Machine-learning estimates for known or invented materials (not simulated directly):

With ML-r²SCAN, we obtain for PdPt5Sb (space group P4/mmm, tetragonal) a colour CIELAB (L*) of 84.6.
With ML-r²SCAN, we obtain for Co4Ga2P4Sr (space group Pmmm, orthorhombic) a colour CIELAB (L*) of 74.6.
Calculations on Sc2PdZn3 (space group P6/mmm) with ML-r²SCAN yield a colour CIELAB (L*) of 77.3.
Calculations on La2AuSn8 (space group P4/mmm) with ML-r²SCAN yield a colour CIELAB (L*) of 87.5.
With ML-r²SCAN, we obtain for Ta4AlCr8In3Ge2 (space group P31m) a colour CIELAB (L*) of 77.4.
Calculations on Cu2Ga2HfPt2Zr (space group P-4m2, tetragonal) with ML-r²SCAN yield a colour CIELAB (L*) of 74.6.
With ML-r²SCAN, we obtain for Sc2NbCo9 (space group P4/mmm) a colour CIELAB (L*) of 81.8.
With ML-r²SCAN, we obtain for Hf5Rh6Sn (space group Immm, orthorhombic) a colour CIELAB (L*) of 71.8.
With ML-r²SCAN, we obtain for NiSe5Y6 (space group C2/m, monoclinic) a colour CIELAB (L*) of 58.2.
Calculations on Rh3PtAl4 (space group P4/mmm) with ML-r²SCAN yield a colour CIELAB (L*) of 72.7.
With ML-r²SCAN, we obtain for CaInPt (space group P63mc, hexagonal) a colour CIELAB (L*) of 77.7.
With ML-r2SCAN+rVV10, we obtain for PtSbSr (space group P-6m2, hexagonal) a colour CIELAB (L*) of 72.4.